ML-r²SCAN predicts that BaTi2Zn6Hg [C2/m] has a predicted band-gap energy of 0.00 eV.

ML-r²SCAN gives La2Pt4Sb3Nb [P3m1] a predicted band-gap energy of 0.00 eV.

ML-r²SCAN predicts that SrLa3SbSe4 [C2/m] has a predicted band-gap energy of 0.73 eV.

ML-r²SCAN gives SrCo4In6 [Fmm2] a predicted band-gap energy of 0.00 eV.

ML-r²SCAN+U predicts that CuSr3O4 [Pmma] has a predicted band-gap energy of 1.81 eV.

ML-r²SCAN gives TaAl3Si6 [Cmmm] a predicted band-gap energy of 0.00 eV.

ML-r²SCAN+U+rVV10 predicts that RbWCl6 [P21] has a predicted band-gap energy of 1.26 eV.

ML-r²SCAN+U predicts that Sr3NiOs2O9 [P-3m1] has a predicted band-gap energy of 1.27 eV.